Estimates, from a fitted model

For each compound: ML-estimated low-frequency dielectric constant; ML-estimated band gap [eV]; ML-estimated atomic volume [Å³]; ML-estimated formation enthalpy per atom [eV/atom]; ML-estimated Debye temperature [K]
Be0.33Mg0.67O: 9.5 8.06 8.73 -3.1 923
Ge0.9O2Si0.1: 7.3 5.14 12.76 -2.1 415
PbZr0.39Ge0.61O3: 109 3.60 14.85 -2.1 294
K3ClO: 8.9 3.21 26.5 -1.7 271
La7S6F9: 16.0 2.97 18.34 -3.6 357
Rb3N: 8.3 1.06 44.1 0.08 103
Li2Ta4Zn5O16: 21.5 4.24 11.10 -2.6 416
Cs3AgO2: 10.3 2.17 29.1 -1.1 131
Zn2W3O8: 13.1 1.81 11.05 -2.0 415
MgFe3H8: 18.2 2.28 6.62 -0.10 649
VTiAlO6: 14.3 2.76 11.65 -3.0 620
AgYbCl4: 7.4 3.59 25.1 -1.9 165
EuCrSe3 [Pnma]: 17.5 0.60 22.0 -1.3 238
GeTe0.2S0.8 [Pnma]: 34.7 1.14 22.5 -0.28 241
HZnGaSiO5: 7.7 5.49 10.54 -2.3 503
Ba3Ge3B4Te3O24: 8.5 4.21 13.38 -2.2 397
MgZrTa2Se8 [P2/c]: 32.1 0.62 23.4 -1.1 209
Ba1.92La0.04Ce0.04Mg0.94Ag0.06Si2O7: 8.4 4.52 15.23 -3.3 422
La2MgPbO6 [P21/c]: 21.8 3.01 13.36 -2.9 392
Sr3Ho4O9: 19.1 5.47 15.55 -3.6 385
LiBiMoWO8: 29.7 3.03 12.96 -2.0 303
PbI1.8Cl0.2: 23.0 2.50 39.4 -0.65 103
RbTi3P7O24: 13.0 3.29 13.47 -2.7 508
SrEr2Ge3O10: 10.8 5.02 13.59 -2.8 398